LiS3Al2 in P4/mmm / ML-r2SCAN / plasma frequency 4.02 eV
Ba5Au2Zn in F-43m / ML-r2SCAN / plasma frequency 1.72 eV
VFeCo4Ga2 in R-3m / ML-r2SCAN / plasma frequency 2.73 eV
Nb$_{2}$Mn$_{4}$Ga$_{3}$C$_{3}$ in No. 12 / ML-r2SCAN / plasma frequency 2.18 eV
YIn$_{2}$Bi$_{3}$ in No. 65 / ML-r²SCAN+rVV10 / plasma frequency 5.08 eV
Co$_{6}$Ni$_{2}$Pt$_{3}$Au in No. 26 / ML-r2SCAN / plasma frequency 5.14 eV
Sr$_{9}$La$_{3}$TiRh$_{5}$ in No. 164 / ML-r2SCAN / plasma frequency 1.76 eV
SrCaPd$_{4}$C$_{2}$ in No. 148 / ML-r2SCAN / plasma frequency 2.74 eV